Keep in mind that the ML-estimated lattice constant c of MgBaSb [P4/nmm] is 0.897 nm. Keep in mind that the ML-estimated lattice constant c of FeSe₀.₈₈Te₀.₁₂ [P4/nmm] is 0.760 nm.